Surrogate-model predictions

Formula, Symmetry, Case, Method, Result
hafnon (hafnium silicate), -, Fe incorporated on the Hf sublattice adjacent to Sn incorporated on the Hf sublattice, ML-predicted HSE06, pairing energy (positive = bound) for (Fe_Hf-Sn_Hf)^1+ from Fe_Hf^1+ + Sn_Hf^0 -0.1 eV
monoclinic ZrO2, P21/c, "W on Zr's site next to interstitial vanadium (V, which isn't a vacancy)", ML-predicted HSE06, pairing energy (positive = bound) for neutral pair from neutral constituents 0.72 eV
HfZrO4 (HZO), "Pc, monoclinic", "Li incorporated on the Zr sublattice adjacent to F in an interstitial position, an ordered alloy", ML-predicted HSE06, pairing energy (positive = bound) for (Li_Zr-F_i)^1- from Li_Zr^1- + F_i^0 1.64 eV
4H-silicon carbide, "P6_3mc, hexagonal", Se incorporated on the Si sublattice adjacent to Be in an interstitial position, estimated HSE06, pairing energy (positive = bound) for (Se_Si-Be_i)^0 from Se_Si^0 + Be_i^0 1.03 eV
cubic indium oxide, -, Ag incorporated on the In sublattice adjacent to F in an interstitial position, ML-predicted HSE06, pairing energy (positive = bound) for Fermi level in the middle of the gap 0.48 eV
diamond-cubic Ge, Fd-3m, Sn on Ge's site next to interstitial K, ML-estimated HSE06, pairing energy (positive = bound) for neutral pair from neutral constituents 0.06 eV
monoclinic hafnium oxide, "P2_1/c, monoclinic", Sc incorporated on the Hf sublattice adjacent to Te incorporated on the O sublattice, estimated HSE06, pairing energy (positive = bound) for neutral pair from neutral constituents 2.12 eV
2H-molybdenum disulfide, -, N incorporated on the S sublattice adjacent to Sn incorporated on the Mo sublattice, estimated HSE06, pairing energy (positive = bound) for (N_S-Sn_Mo)^3- from N_S^1- + Sn_Mo^2- -0.75 eV